Estimates for ideal, clean interfaces

ML-estimated r²SCAN+rVV10 predicts that cubic Cu3Au (110) deposited on monoclinic LuTaO4 (010) (remark: this method failed a lab check: work of separation) has a work of separation of 0.9 J/m².